Machine-learned estimates follow: all values approximate what the named method would give, and none is a calculation or measurement. Some random noise has been added.

For the relaxed work of separation for Cu(111)/CaO(001) (rock salt type) with 11.3 S atoms per square nanometre between film and substrate (remark: this method failed a lab check: a work of adhesion's change between two substrates), the surrogate r2SCAN+rVV10 value is 0.9 J/m2.
Property: relaxed separation energy per unit area; system: the Cu(111)/MoO$_{2}$(-101) (tugarinovite type) junction incorporating 4.9 Zr atoms per square nanometre (remark: this method has passed no lab check, and failed one on pairs that react); surrogate r2SCAN+rVV10 value: 2.2 J/m2.
Going by surrogate r2SCAN+rVV10, the work of adhesion (energy per area to part the interface into relaxed surfaces, leaving the impurity where the energy is lower) for the interface between Au(111) and TaSi$_{2}$(11-21) (C40 type) containing H at a dose of 1.3e15 cm^-2 (remark: this method has passed no lab check, and failed one on pairs that react) should be 1.4 J/m2.
With the surrogate r²SCAN functional, the work of separation after relaxation for an overlayer of NiAl(110) on WSi-terminated W$_{5}$Si$_{3}$(110) (W5Si3 type) with 6.0 atoms/nm² of B at the buried interface (remark: not checked against measurements) works out to 2.6 J/m2.
Result for a layer of TiN(001) on a substrate of MoB(112) (α-MoB type) with 9.1e14 C atoms per square centimetre sandwiched between them (remark: this method has passed no lab check, and failed one on pairs that react), surrogate r2SCAN+rVV10 level, relaxed work of separation (cost per unit area of detaching the film, with the impurity on the more favourable face): about 1.6 J/m2.
Here the work of separation (relaxed separated slabs minus the joined interface, per unit area, with the impurity on its preferred side) for the Pt(001)/Pd-terminated PdCoO$_{2}$(0001) (delafossite type) boundary decorated with 3.6e14 N atoms per square centimetre (remark: not checked against measurements) is given by surrogate r²SCAN as 2.94 J/m2.
If you need the work of separation (relaxed, with the impurity staying on whichever surface gives the lower energy) for Ru(0001) on Zr-terminated ZrB$_{2}$(0001) (aluminium diboride type) with Mg at a coverage of 0.38 ML trapped beneath the film (remark: not checked against measurements), surrogate r²SCAN gives 1.95 J/m2.
Method: surrogate r²SCAN; property: work of separation (relaxed, with the impurity staying on whichever surface gives the lower energy); structure: Si$_{3}$N$_{4}$(0001) (α-silicon nitride structure) covered first with Mg at a coverage of 0.44 ML and then with Rh(111) (remark: not checked against measurements); value: 1.8 J/m2.
